# Properties predicted by machine learning for known or invented materials

| crystal | symmetry | functional | width of the hyperbolic region [eV] |
|---|---|---|---|
| La2Ir4MgGe3 | No. 115 | ML-DFT (r2SCAN) | 0.000 |